- triclinic K11Bi5O12 in P1, no. 1: ML-r2SCAN+rVV10 hole eff. mass 6 mₑ
- InxGa1−xN (x = 0.125)/AlxGa1−xN (x = 0.1875) heterostructure, (0001) orientation, at the in-plane lattice constant of GaN: ML-HSE06+SOC (remark: this method failed a lab check) valence band offset ΔEv (positive if lower in the second layer) 0.3 eV
- orthorhombic Ge9Os6Ru2O3 in Cmcm, no. 63, evaluated at temperature T = 300 K: ML-DFT-r2SCAN isotopically pure lattice thermal conductivity 5 W m-1 K-1
- In0.1875Al0.3125Ga0.5As/AlAs heterostructure, (001) orientation, at the in-plane lattice constant of GaAs: ML-HSE06+SOC (remark: this method failed a lab check) conduction band offset ΔEc (positive if lower in the first layer) 0.0 eV
- PbTixGe1−xO3 (x = 0.25)/Ba0.5Sr0.5Zr0.25Ti0.75O3 heterostructure, (001) orientation, at the in-plane lattice constant of SrTiO3: an ML model of a dielectric-dependent hybrid+SOC (remark: this method failed a lab check) valence band offset ΔEv (positive if lower in the second layer) 0.9 eV
- Ca(111) on SiO2(001) (α-cristobalite structure): ML-r2SCAN+rVV10 (remark: this method failed a lab check) reversible work per unit area to separate the interface into two free surfaces 2.6 J m-2
- orthorhombic Ba3Pt2Zn9 in Immm, no. 71: ML-DFT-r2SCAN formation energy from the elements -0.4 eV atom⁻¹
- triclinic GaAlCr2O6 in P1, no. 1: ML-r2SCAN+U and HSE06 high-frequency relative permittivity 4.2
- cubic Cu in Fm-3m, no. 225, dilute La impurity: ML-DFT-r2SCAN solution enthalpy referenced to the pure solute element 2.3 eV
- orthorhombic Bi2Mn2O5 in Cmcm, no. 63: ML-r2SCAN+U formation energy from the elements -1.6 eV atom⁻¹
- LaInO3 in Imma: ML-DFT-r2SCAN G-modulus 55 GPa
- tetragonal Al2WO6 in P42/mnm, no. 136, paired Al-on-W and W-on-Al antisites, charge: 0: ML-DFT-r2SCAN close anti-site pair energy 1.6 eV
- hexagonal Mg2PtAu in P-6m2, no. 187: ML-DFT-r2SCAN estimated E_gap 0.0 eV
- Zn3Sn5BiAu4 in I4mm, (102) surface: ML-DFT-r2SCAN E_vac − EF 4.4 eV
- AlxGa1−xAs (x = 0.4375)/AlAs heterostructure, (110) orientation, at the in-plane lattice constant of GaAs: ML-HSE06+SOC (remark: this method failed a lab check) conduction band offset ΔEc (positive if lower in the first layer) -0.3 eV
- tetragonal CdP2 in P43212, no. 96, P-site Au, at the chemical potential limit most favorable to the defect: ML-r2SCAN with HSE06 band edges (remark: further charges may be stable) formation energy (EF = Eg/2) 1.6 eV